Estimated by a model fitted to DFT

{"compound": "film of zirconium diboride (10-11) [P6/mmm] on dititanium nitride (110) [P42/mnm]", "method": "ML-estimated r2SCAN+rVV10", "work of separation per unit area [J/m2]": 3.97}
{"compound": "film of yttrium phosphide (100) [Fm-3m] on barium molybdate (001) [I41/a]", "method": "ML-estimated r2SCAN+rVV10", "remark": "this method failed a lab check: work of separation", "work of separation per unit area [J/m2]": 1.05}
{"compound": "film of zirconium carbide (100) [Fm-3m] on MgPSe3(0001) [R-3]", "method": "ML-estimated r2SCAN+rVV10", "remark": "this method failed a lab check: work of separation", "work of separation per unit area [J/m2]": 0.6}
{"compound": "vanadium disilicide (11−21)–CuAu(101) interface", "method": "ML-estimated r2SCAN+rVV10", "remark": "this method has passed no lab check, and failed one on pairs that react", "interface separation energy [J/m2]": 2.57}
{"compound": "film of rhodium monotelluride (10-10) [P63/mmc] on TiIr3(100) [Pm-3m]", "method": "ML-estimated r2SCAN+rVV10", "work of separation per unit area [J/m2]": 3.11}
{"compound": "film of aluminum(100) [Fm-3m] on tantalum disilicide (0001) [P6422]", "method": "ML-estimated r2SCAN+rVV10", "work of separation per unit area [J/m2]": 2.96}
{"compound": "P6/mmm LaCu2(10-11) on Pm-3m LaMg(100)", "method": "ML-estimated r2SCAN+rVV10", "work of separation per unit area [J/m2]": 1.83}
{"compound": "P4/nmm CuMnAs(001) on F-43m ZnTe(100)", "method": "ML-estimated r2SCAN+rVV10", "remark": "this method failed a lab check: work of separation", "work of separation per unit area [J/m2]": 1.4}
{"compound": "ruthenium dioxide (100)–bismuth(0001) interface", "method": "ML-estimated r2SCAN+rVV10", "remark": "this method has passed no lab check, and failed one on pairs that react", "interface separation energy [J/m2]": 0.76}
{"compound": "film of triiron aluminide (100) [Fm-3m] on uranium trioxide (100) [Pm-3m]", "method": "ML-estimated r2SCAN+rVV10", "remark": "this method failed a lab check: work of separation", "work of separation per unit area [J/m2]": 2.77}
{"compound": "film of scandium dodecaboride (100) [Fm-3m] on tungsten diphosphide (010) [Cmc21]", "method": "ML-estimated r2SCAN+rVV10", "work of separation per unit area [J/m2]": 1.91}
{"compound": "I4/mcm Mo5Ge3(110) on P41212 SiO2(100)", "method": "ML-estimated r2SCAN+rVV10", "remark": "this method failed a lab check: work of separation", "work of separation per unit area [J/m2]": 2.61}